Sr(001) in contact with Sn-terminated Ti$_{2}$SnC(0001) (211 MAX structure) | ML-r2SCAN+rVV10 (remark: this method failed a lab check) | interfacial cleavage energy 1.80 J m-2
Au$_{4}$CaN$_{3}$ (space group R$\bar{3}$m, No. 166) | ML-r2SCAN meta-GGA | unscreened plasma frequency 3.22 eV
SiRuW$_{2}$S$_{8}$ (space group Immm, No. 71), one ruthenium and one tungsten atom with their lattice sites swapped, charge: 0 | ML-r2SCAN+rVV10 | formation energy of a close antisite pair 0.89 eV
HgZnTe2 (space group P-4m2), neutral Zn vacancy, Zn-rich | ML-r2SCAN+rVV10 | E$_{f}$ 1.98 eV